Estimated by a model fitted to DFT

crystal & system & method & E$_b$ (positive = bound) for neutral pair from neutral constituents [eV] \\
\hline
cubic boron monoarsenide & lanthanum–carbon complex (La$_{\mathrm{B}}$–C$_{\mathrm{i}}$) & ML-estimated HSE06 & 0.46 \\